Estimates, from a fitted model

For each compound: ML-estimated direct gap [eV]; ML-estimated melting point [kelvins]; ML-estimated band-gap energy [eV]
cubic ZnAl0.4Ga1.6O4 (space group #227): 5.36 2000 4.83
CoBiP2O8: 3.20 1300 2.75
K0.1Tl0.9InS2: 2.44 1000 2.28
Cs2AgBiBr4.6I1.4: 2.43 810 2.18
Al0.9In0.1P: 2.62 2000 2.46
ZnRhF5: 3.63 1000 3.34
ordered GeSe0.25S0.75: 1.47 870 1.46
CsCdAsO3: 4.21 1100 3.50
trigonal HgGa2O4 (space group #164): 3.01 1400 2.95
CsZnS4As: 3.14 910 2.75
RbNb(PO4)2: 4.10 1300 3.89
Mg0.36Fe0.64O: 2.47 1800 2.36
orthorhombic SnO0.9Te0.1 (space group #62): 1.82 1100 1.36
NaY2IO3: 4.78 1800 4.65
Ta0.23Hf0.77N0.5O1.5: 3.23 2300 2.87
HfHN (space group R-3m): 3.10 2100 2.49